Q: What does ML-r2SCAN+rVV10 give for the SiO₂(100) (rutile structure)/Ru(0001) interface (remark: this method failed a lab check)?
A: The ideal work of separation is 0.5 J m-2.

Task: estimate the ML-HSE06 result for amorphous Ge₉Sb₇Te₅₉S₂₅ (remark: a learned potential made the glass).
Answer: estimated E_g excluding tail states 1.4 eV

Task: estimate the ML-r2SCAN result for the hexagonal BiInZr₄N₂(0001) surface (space group P6̄m2, #187).
Answer: workfunction 4.6 eV

Task: estimate the ML-r2SCAN result for trigonal HfCaTeO₆ (space group P3̄1c, #163).
Answer: electronic dielectric constant 3.5

Q: What does ML-r2SCAN give for orthorhombic Zn₂Tl₃La₂F₁₃ (space group Pccn, #56) (remark: without LO-TO splitting)?
A: The highest optical phonon frequency at Γ is 481 cm-1.

Q: What does ML-r2SCAN give for cubic Zn₃AgTi (space group I23, #197)?
A: The intraband plasma frequency is 3.1 eV.

Q: What does ML-r2SCAN give for the tetragonal Ta₂NiO₆(100) surface (space group P4/mmm, #123)?
A: The valence band maximum below the vacuum level is 7.4 eV.

Task: estimate the ML-r2SCAN result for Mo as a dilute alloying solute in cubic Ir (space group I4̄3m, #217).
Answer: ΔH_sol (elemental solute reference) -1.3 eV

Q: What does ML-r2SCAN give for amorphous (Al₂O₃)₀.₅₂₇(GeO₂)₀.₄₇₃ (remark: a learned potential made the glass)?
A: The ΔE_f is -2.8 eV/atom.

Q: What does ML-r2SCAN give for tetragonal Ca₄InSi₄P₂Rh₅Au₁₂ (space group P4/mbm, #127)?
A: The intraband plasma frequency is 3.6 eV.

Task: estimate the ML-r2SCAN+rVV10 result for triclinic C₁₀H₁₀N₂S₆ (space group P1̄, #2).
Answer: CBM effective mass 3 mₑ

Q: What does ML-r2SCAN+U give for the rhombohedral TcCaO₃(022̄1) surface (space group R3c, #161)?
A: The valence band maximum below the vacuum level is 4.4 eV.

Q: What does ML-r2SCAN give for cubic La₃LiGeS₃ (space group I4₁32, #214)?
A: The bulk elastic modulus is 58 GPa.

Q: What does ML-r2SCAN+rVV10 give for amorphous (SnO₂)₀.₆₄₁(Ga₂O₃)₀.₂₀₃(In₂O₃)₀.₁₀₅(ZrO₂)₀.₀₅₂ (remark: a learned potential made the glass)?
A: The gravimetric density is 6.3 g/cm^3.

Task: estimate the ML-r2SCAN+U+rVV10 result for cubic MoKFr₂Cl₆ (space group Fm3̄m, #225).
Answer: effective hole mass 5 mₑ

Task: estimate the ML-r2SCAN with HSE06 band edges result for a F-site vacancy in tetragonal UNa₂F₈ (space group I4/mmm, #139) (remark: further charges may be stable).
Answer: (1+/0) donor level above the valence band 3.0 eV

Task: estimate the ML-r2SCAN result for amorphous Ge₄₄As₂₀Te₂₉S₇ (remark: a learned potential made the glass).
Answer: ε(0) 25

Q: What does ML-r2SCAN+rVV10 with HSE06 band edges give for the tetragonal AgAlSe₂(110)/monoclinic ScTaO₄(010) interface?
A: The VBO (AgAlSe₂ − ScTaO₄) is 2.9 eV.

Q: What does ML-r2SCAN+rVV10 give for the triclinic MgAg₂O₂(11̄0) surface (space group P1̄, #2)?
A: The workfunction is 4.9 eV.

Q: What does ML-r2SCAN with HSE06 band edges give for TiRu on c-BN(110) (remark: this method failed a lab check)?
A: The E_c − E_F at the interface is 3.1 eV.

Q: What does ML-r2SCAN+rVV10 with HSE06 band edges give for a film of orthorhombic PtGe(001) on cubic CaTe(100) (remark: this method failed a lab check)?
A: The E_c − E_F at the interface is 1.1 eV.

Task: estimate the ML-r2SCAN+rVV10 result for triclinic ZnS₂O₆·6H₂O (space group P1̄, #2).
Answer: bulk elastic modulus 32 GPa

Task: estimate the ML-HSE06 result for trigonal CaSr₂H₆ (space group P3, #143).
Answer: estimated band gap 4.1 eV

Q: What does an ML model of a learned potential give for amorphous Si₀.₆₆Ti₀.₃₄O₁.₀₈₅N₀.₆₁?
A: The specific mass is 3.1 g/cm^3.